crystal	symmetry	case	method	remark	result
hexagonal molybdenum disulfide (0001)/copper indium telluride (110) heterojunction	-	-	ML-r2SCAN+rVV10 with HSE06 band edges	-	valence offset (film less substrate) -0.65 eV
Al2CuAgTe4	I-42m, #121	N at the Te position	ML-DD-RSH-CAM	further charges may be stable	transition level above valence band (0/-1) 0.04 eV
Cu2Al2Se3S	C2	(101) surface	ML-RPBE	-	adsorption energy of COOH by RPBE -0.33 eV
In2MgO4	Fd-3m, #227	(100) face	ML-RPBE	-	adsorption energy of C by RPBE 4.35 eV
ScIn3/zinc telluride (001) Schottky junction	-	-	ML-r2SCAN with HSE06 band edges	this method failed a lab check	electron barrier 0.78 eV
ZnTiZr4Al6	C2/m	(010) surface	ML-DFT-r2SCAN	-	work function 4.11 eV
ZrHf7O16	P-1, #2	vanadium at the Zr position, at the chemical potential limit most favorable to the defect	ML-r2SCAN with HSE06 band edges	further charges may be stable	formation energy with Fermi level in mid gap 0.84 eV
zinc oxide/In0.125Ga0.875N, pseudomorphic on Mg0.125Zn0.875O(0001)	-	-	ML-HSE06+SOC	this method failed a lab check	electron barrier from the first layer into the second -0.03 eV
FeVAs2O8F2	P-1, #2	temperature: 300 K	ML-r2SCAN+U	-	isotopically pure lattice thermal conductivity 5.1 W/(m K)
SnCeTe	Pmmn, #59	Sn and Te on each other's sites, charge: 0	ML-DFT-r2SCAN	-	energy to exchange two nearby atoms 1.30 eV
Au4Pt5Sb	Cmmm, #65	(131) face	ML-DFT-r2SCAN	-	surface energy 1.15 J/m²
VMn5O12	C2/m, #12	-	ML-r2SCAN+U	-	predicted band gap 1.16 eV
CuCa4O5	C2/m, #12	-	ML-DFT-r2SCAN	-	bulk modulus 118 GPa
TaSb3O7	P1	temperature: 300	ML-DFT-r2SCAN	-	mean lattice thermal conductivity with one isotope of each element at 300 K by the Boltzmann equation in r2SCAN 1.43 W/(m K)
Pd2Ti4La	P312, #149	-	ML-DFT-r2SCAN	-	bulk modulus 99 GPa
ZnAl2Sr5	I4/mcm, #140	-	ML-DFT-r2SCAN	-	predicted band gap 0.00 eV
Sc2CaO	R-3m	(21-34) surface	ML-DFT-r2SCAN	-	work function 2.90 eV
MgGa2/germanium(111) Schottky junction	-	-	ML-DFT-r2SCAN	-	interface energy 0.47 J/m²
Rh14Pt7Cu6Zn6Sc3	R-3, #148	-	ML-DFT-r2SCAN	-	shear modulus 75 GPa
amorphous Si57B26Al17 oxynitride with 47% N	-	-	ML-DFT-r2SCAN	a learned potential made the glass	static dielectric constant 6.13
CaO2H2(0001)/chromium nitride (100) heterojunction	-	-	ML-r2SCAN+rVV10 with HSE06 band edges	-	valence offset (film less substrate) -3.22 eV
LuGaIn2S6	C2/c, #15	-	ML-DFT-r2SCAN	-	bulk modulus 44.2 GPa
ruthenium(10-10)/phosphorene monolayer contact	-	-	ML-r2SCAN+rVV10 with HSE06 band edges	this method failed a lab check	electron barrier 0.58 eV
Bi2Zr5Zn	I4/mmm, #139	-	ML-DFT-r2SCAN	-	bulk modulus 101 GPa